Estimated by a model fitted to DFT

Within estimated r2SCAN+rVV10, cubic ScNiSb(110)/sulvanite-type Cu3TaTe4(110) is found to have a work of separation of 1.15 J/m².
CrB-type TaB(001)/tetragonal Mo3B2(110) was studied in estimated r2SCAN+rVV10, where its work of separation equals 6.43 J/m².
tetragonal PtS(110)/rhombohedral KDyS2(10-11) was studied in estimated r2SCAN+rVV10, where its work of separation equals 1 J/m².
Within estimated r2SCAN+rVV10, cubic V3Ge(100)/hexagonal Pd2Ge(10-10) is found to have a work of separation of 3.83 J/m².